Surrogate-model predictions

Within ML-r2SCAN+rVV10, P63/mmc Ti2GaN(0001) on Pm-3m LaZn(110) is found to have a work of separation of 2.91 J/m².

the Y (0001)–tetragonal zirconia-type HfO$_{2}$ (101) interface was studied in ML-r2SCAN+rVV10 (remark: this method failed a lab check: a work of adhesion's change between two substrates), where its work of separation equals 2.13 J/m².

Within ML-r2SCAN+rVV10, the Y (0001)–anatase-type TiO$_{2}$ (001) interface (remark: this method failed a lab check: a work of adhesion's change between two substrates) is found to have a work of separation of 2.84 J/m².

the cubic TaN (100)/Li$_{2}$AgSb (100) interface was studied in ML-r2SCAN+rVV10 (remark: this method failed a lab check: work of separation), where its work of separation equals 1.2 J/m².

Within ML-r2SCAN+rVV10, the In (110)/Ti$_{2}$GaN (0001) interface is found to have a work of separation of 3 J/m².

the monoclinic MoO$_{2}$ (010)/CoF$_{2}$ (101) interface was studied in ML-r2SCAN+rVV10 (remark: this method failed a lab check: work of separation), where its work of separation equals 1.9 J/m².

P6/mmm La10Si8O3(10-10) on R-3c ZnCO3(10-14) was studied in ML-r2SCAN+rVV10 (remark: this method failed a lab check: work of separation), where its work of separation equals 1.19 J/m².

Within ML-r2SCAN+rVV10, the Sc$_{2}$C (0001)/AlB$_{2}$ (0001) interface is found to have a work of separation of 4.25 J/m².